Approximate values from a learned model:

V$_{2}$Te$_{2}$O$_{9}$ in Fdd2, orthorhombic, substitutional Ni on the O site / ML-r2SCAN with HSE06 band edges (remark: further charges may be stable) / (+/0) level relative to the valence band maximum 2.83 eV
Ti$_{5}$VRh$_{4}$ in P4/mmm, tetragonal / ML-r2SCAN / formation enthalpy -0.67 eV atom⁻¹
non-crystalline Si$_{0.41}$Sr$_{0.34}$Al$_{0.25}$O$_{1.535}$ / an ML model of a learned potential / dens. 3.25 g/cm³
non-crystalline Ge$_{0.15}$Si$_{0.21}$Sb$_{0.08}$Te$_{0.21}$S$_{0.35}$ / ML-r2SCAN+D3 (remark: a learned potential made the glass) / E$_{form}$ -0.27 eV atom⁻¹
non-crystalline Ge$_{0.49}$Si$_{0.19}$Te$_{0.16}$Se$_{0.16}$ / ML-r2SCAN+D3 (remark: a learned potential made the glass) / estimated bandgap without tail states 1.24 eV
non-crystalline As$_{0.05}$Se$_{0.81}$S$_{0.14}$ / ML-HSE06 (remark: a learned potential made the glass) / estimated bandgap without tail states 2.30 eV
Cd$_{2}$TeO in Cm, monoclinic, neutral vacant Te site, tellurium chemical potential at its upper limit / ML-r2SCAN+rVV10 / formation energy E$_{f}$ 1.63 eV
Fe$_{2}$AlSi in P4/mmm, tetragonal, neutral vacant Si site, silicon chemical potential at its upper limit / ML-r2SCAN / formation energy E$_{f}$ 2.31 eV
WIr on AlN(10-10) / ML-r2SCAN with HSE06 band edges (remark: this method failed a lab check) / n-type barrier height 2.99 eV
Ag$_{2}$In$_{2}$Te$_{3}$S in C2, monoclinic, substitutional F on the Te site / ML-HSE06 (remark: further charges may be stable) / (+/0) level relative to the valence band maximum 1.04 eV
Y$_{3}$Li$_{3}$Pd$_{2}$Ga in P$\bar{6}$2m, hexagonal / ML-r2SCAN / free-carrier plasma frequency 3.14 eV
LaMoSbO$_{6}$(1 0 0) surface in P$\bar{4}$2$_{1}$m, tetragonal, from the bulk band edges / ML-r2SCAN / ionization potential 6.94 eV
Mg3Pd3Al2 in Immm / ML-r2SCAN / formation enthalpy -0.64 eV atom⁻¹
ML GaSe/Ru(10$\bar{1}$0) / ML-r2SCAN+rVV10 / unrelaxed work of adhesion 1.25 J/m²
CaBi$_{2}$/F-terminated diamond(100) Schottky junction / ML-r2SCAN with HSE06 band edges (remark: this method failed a lab check) / n-type barrier height 0.74 eV
Pd$_{3}$Hg$_{5}$Te(0 0 1) surface in Pnma, orthorhombic / ML-r2SCAN+rVV10 / surface energy σ 0.65 J/m²